Machine-learning estimates, not calculations

surrogate r2SCAN+rVV10 run on tetragonal TaO2(110)/rhombohedral RbErS2(0001) (remark: this method failed a lab check: work of separation) finished: interface separation energy = 0.3 J/m2
surrogate r2SCAN+rVV10 run on Rh(001) bonded to TaSi2(11−21) (C40 structure) (remark: this method has passed no lab check, and failed one on pairs that react) finished: work of interfacial separation per unit area = 5.16 J/m2
surrogate r2SCAN+rVV10 run on trigonal SrMg2Sb2(0001)/tetragonal Ba2ZnN2(001) finished: interface separation energy = 1.15 J/m2
surrogate r2SCAN+rVV10 run on orthorhombic ZrPtGe(100)/cubic KMgH3(100) (remark: this method failed a lab check: work of separation) finished: interface separation energy = 0.86 J/m2